monoclinic BaNpO8Te2 in C2/m | ML-r2SCAN+rVV10 | formation energy -2.18 eV/atom
B impurity in Al at T = 500 K | ML-r²SCAN | free energy of segregation to grain boundaries -0.84 eV